# A fitted model's guesses (not calculations)

According to ML-r2SCAN meta-GGA, the Ni3Hf/a-HfO2 interface (remark: a learned potential made the glass; this method failed a lab check) has an effective gate work function φm,eff of 3.94 eV.
At the ML-r2SCAN meta-GGA level, La2PdAu in Pmc2_1, no. 26 shows a plasma energy ħω_p of 3.11 eV.
According to ML-DD-RSH-CAM, a tin dopant on an antimony site (SnSb) in antimony trisulfide in P-1, no. 2 (remark: further charges may be stable) has a (0/+) charge transition level above the VBM of 0.87 eV.
At the ML-r²SCAN with HSE06's shift level, SnAlSbTe glass (atomic ratio Sn:Al:Sb:Te = 14:6:44:36) (remark: a learned potential made the glass; this method failed a lab check) shows an estimated Tauc optical gap of 0.35 eV.